crystal, symmetry, case, method, remark, result
KTaO₃/AgTa₀.₅Nb₀.₅O₃ interface grown on AgNbO₃(001), -, -, an ML model of a dielectric-dependent hybrid + spin-orbit coupling, this method failed a lab check, conduction band lineup (AgTa₀.₅Nb₀.₅O₃ measured from KTaO₃) -0.27 eV
tetragonal ZrPtGa₅, P4/mmm, -, ML-DFT-r2SCAN, -, predicted band gap 0.00 eV
"amorphous Al–Si–Li–O (19.7 at.% Al, 15 at.% Si, 3.9 at.% Li and 61.5 at.% O)", -, -, ML-r²SCAN+rVV10, a learned potential made the glass, density 2.63 g/cc
SnSe₂ monolayer on a ZrSiSe electrode, -, -, ML-r²SCAN+rVV10, -, unrelaxed work of adhesion 0.25 J/m^2
Ga₂AsSb (001)–V₃Si interface, -, -, ML-DFT-r2SCAN, -, interface energy E_int 0.98 J/m^2
film of Mg (0001) (P6₃/mmc) on CaZn₂P₂ (0001) (P3̄m1), -, -, ML-r²SCAN+rVV10 with HSE06 band edges, this method failed a lab check, Ec − EF at the interface 0.89 eV
monoclinic YLaO₂Se, P2₁/m, Mg-on-Y substitution, ML-DFT-HSE06, further charges may be stable, (+1/0) donor level above the valence band 0.39 eV
orthorhombic potassium ruthenate, Pnma, -, ML-DFT-HSE06, -, predicted band gap 2.70 eV
β-In₀.₂₅Ga₁.₇₅O₃/β-Al₀.₇₅Ga₁.₂₅O₃ interface grown on β-Al₀.₇₅Ga₁.₂₅O₃(2̄01), -, -, an ML model of a dielectric-dependent hybrid + spin-orbit coupling, this method failed a lab check, valence band lineup (β-In₀.₂₅Ga₁.₇₅O₃ measured from β-Al₀.₇₅Ga₁.₂₅O₃) 0.32 eV
a-Hf₀.₈Al₀.₂O₁.₃₈N₀.₃₅ in contact with WSe₂ monolayer, -, -, ML-r²SCAN with hybrid band edges, a learned potential made the glass; this method failed a lab check, conduction band lineup (Hf₀.₈Al₀.₂O₁.₃₈N₀.₃₅ measured from WSe₂) 1.36 eV
amorphous InSeS (atomic ratio In:Se:S = 45:21:34), -, -, ML-r²SCAN+rVV10, a learned potential made the glass, E_form -0.60 eV/atom
rhombohedral HgFeN₂(101̄4), R3̄m, -, ML-DFT-r2SCAN, -, E_vac − EF 4.84 eV
In₀.₃₁₂₅Ga₀.₆₈₇₅As₀.₃₁₂₅Sb₀.₆₈₇₅/Al₀.₅Ga₀.₅As₀.₅Sb₀.₅ interface grown on InP(001), -, -, ML-HSE06 + spin-orbit coupling, this method failed a lab check, conduction band lineup (Al₀.₅Ga₀.₅As₀.₅Sb₀.₅ measured from In₀.₃₁₂₅Ga₀.₆₈₇₅As₀.₃₁₂₅Sb₀.₆₈₇₅) 0.50 eV
Si₀.₇₅Ge₀.₂₅/Si₀.₀₉₃₇₅Ge₀.₈₄₃₇₅Sn₀.₀₆₂₅ interface grown on Si(001), -, -, ML-HSE06 + spin-orbit coupling, this method failed a lab check, valence band lineup (Si₀.₇₅Ge₀.₂₅ measured from Si₀.₀₉₃₇₅Ge₀.₈₄₃₇₅Sn₀.₀₆₂₅) -0.83 eV
amorphous GeAsTe (atomic ratio Ge:As:Te = 42:15:43), -, -, ML-r²SCAN with HSE06's shift, a learned potential made the glass; this method failed a lab check, predicted Tauc optical gap 0.41 eV
BaIr(AsO4)2, C2/m, -, ML-DFT-r2SCAN, -, εs 11.8
TiSi deposited on a-HfO₂, -, -, ML-DFT-r2SCAN, a learned potential made the glass, unrelaxed W_sep 2.34 J/m^2
"CsAgO (110) (I4/m)/InGaO₃ (0001) (P6₃/mmc) interface, lattice match 2", -, -, ML-r²SCAN+rVV10 with HSE06 band edges, -, valence band lineup (CsAgO measured from InGaO₃) 2.71 eV
tetragonal Ta₅NbPt₂, P4̄m2, -, ML-DFT-r2SCAN, -, Drude plasma energy ħΩ_p 2.93 eV
Ag₂SO₄ (001) (Fddd)/Mo (110) (Im3̄m) interface, -, -, ML-r²SCAN+rVV10, this method failed a lab check, W_sep 2.28 J/m^2
"Si (001)–ErH₂ interface, with segregated Ge", -, -, ML-DFT-r2SCAN, -, interface energy E_int 0.55 J/m^2
trigonal Sr₁₀(VO₄)₆S(112̄0), P3̄, from the bulk band edges, ML-DFT-r2SCAN, -, ionisation energy 4.47 eV
TiNbC2, Fd-3m, (111) surface, ML-DFT-r2SCAN, -, E_vac − EF 3.02 eV
KI (100) (Fm3̄m)/NbBO₄ (110) (I4₁/amd) interface, -, -, ML-r²SCAN+rVV10, this method failed a lab check, W_sep 0.28 J/m^2
trigonal AgCoScF₆, P3̄1c, -, ML-r²SCAN+U, -, CBM effective mass 0.69 m_0
orthorhombic Pd₃Si₂Te(011), Pnma, -, ML-r²SCAN+rVV10, -, surface energy σ 0.89 J/m^2
orthorhombic AgHfIn₁₄, Amm2, -, ML-DFT-r2SCAN, -, Drude plasma energy ħΩ_p 4.82 eV
CoAu2Zn2Te5, R-3m, -, ML-r²SCAN+rVV10, -, predicted band gap 0.00 eV
monoclinic CaDyScS₄, P2/m, -, "ML-r²SCAN, quasi-harmonic to first order", -, r2SCAN-calculated average linear thermal expansivity at T = 300 K 11.0 10⁻⁶/K
trigonal CaAs₂O₆, P3̄1m, Ni-on-As substitution, ML-r²SCAN with HSE06 band edges, further charges may be stable, acceptor ionization energy (0/-1) 2.14 eV
"amorphous Al–Si–B–O–N (27.1 at.% Al, 6.3 at.% Si, 5.9 at.% B, 57.6 at.% O and 3 at.% N)", -, -, ML-r²SCAN with HSE06's shift, a learned potential made the glass; this method failed a lab check, predicted Tauc optical gap 5.92 eV
Si₀.₈₁₂₅Ge₀.₁₈₇₅/Zn₀.₄₃₇₅Cd₀.₅₆₂₅S interface grown on Si(001), -, -, ML-HSE06 + spin-orbit coupling, this method failed a lab check, valence band lineup (Si₀.₈₁₂₅Ge₀.₁₈₇₅ measured from Zn₀.₄₃₇₅Cd₀.₅₆₂₅S) 1.26 eV